# Output of a DFT surrogate

With ML-DFT (r2SCAN), we obtain for Bi₅TlC [P4/mmm] a resistivity ρ at 300 K of 59 micro-ohm cm.

Calculations on BaIr₂AsP [Amm2] with ML-DFT (r2SCAN) yield a resistivity ρ at 300 K of 53 micro-ohm cm.

Calculations on Nb₃₆PtSi₂₃ [Pmm2] with ML-DFT (r2SCAN) yield a resistivity ρ at 300 K of 75 micro-ohm cm.

With ML-DFT (PBEsol), we obtain for MoN [P6₃/mmc] a resistivity ρ at 300 K of 15 micro-ohm cm.

With ML-DFT (r2SCAN), we obtain for Y₈Sc₁₂Bi₉P₆ [I4/mmm] a resistivity ρ at 300 K of 87 micro-ohm cm.

Calculations on Ni₂NbGa [Fm3̄m] with ML-DFT (r2SCAN) yield a resistivity ρ at 300 K of 90 micro-ohm cm.

Calculations on Y₃Sc₂S₇ [Cm] with ML-DFT (r2SCAN) yield a resistivity ρ at 300 K of 69 micro-ohm cm.

With ML-DFT (r2SCAN), we obtain for Ti₂ZnNi₃ [Cmmm] a resistivity ρ at 300 K of 44 micro-ohm cm.

Calculations on Ti₂SnN₃ [P3̄m1] with ML-DFT (PBEsol) yield a resistivity ρ at 300 K of 28 micro-ohm cm.

With ML-DFT (PBEsol), we obtain for UAu₂Sn [Fm3̄m] a resistivity ρ at 300 K of 49 micro-ohm cm.

Calculations on Pd2SnGe [Pmn21] with ML-DFT (r2SCAN) yield a resistivity ρ at 300 K of 15 micro-ohm cm.

Calculations on Y2InSe [Cmcm] with ML-DFT (PBEsol) yield a resistivity ρ at 300 K of 46 micro-ohm cm.

With ML-DFT (PBEsol), we obtain for MgRh₆SiP₃ [P6̄] a resistivity ρ at 300 K of 94 micro-ohm cm.

With ML-DFT (r2SCAN), we obtain for SrRuO₃ [Pm3̄m] a resistivity ρ at 300 K of 30 micro-ohm cm.

Calculations on In₃TaTe₂ [Immm] with ML-PBEsol+SOC yield a resistivity ρ at 300 K of 66 micro-ohm cm.

With ML-DFT (r2SCAN), we obtain for Cu3SbTe4 [Pmn21] a resistivity ρ at 300 K of 71 micro-ohm cm.